{"formula": "ZrCr6O20", "sg": "P-1", "xc": "ML-DFT-r2SCAN", "static permittivity": 10.4}
{"formula": "Rb2MgSi3Pb2WO13", "sg": "Pc", "xc": "ML-DFT-r2SCAN", "static permittivity": 12.5}